1. CdCu3O4 (Pmn2_1, No. 31): ML-r2SCAN shifted to the HSE06 gap direct absorption edge (α = 1 μm⁻¹) 2.62 eV